Estimates, from a fitted model

# ML-estimated formation enthalpy [eV/atom]; ML-estimated rigidity [GPa]
Rb2AgSbCl6 | -1.45 9
Al₃Ca | -0.28 39
Fe₂MnZn₂₀ | -0.07 45
CrNaF₆ | -2.55 9
VRh2 | -0.32 110
Ta₅CsO₁₃ | -3.03 55
VSb | -0.22 54
Zn₂YCaN₃ | -0.96 80
CrBi | 0.04 30
Hf₄O₁₁Pr₂ | -3.86 90
CdLu₂O₄ | -3.15 56
NaAlH2TiO5 | -2.49 46
Mg₂SiNi₃O₇ | -2.27 80
RbSrN | -0.33 13
Pd₇Cu | -0.05 51
Ni₀.₁Fe₀.₉S₁.₃₃ | -0.55 39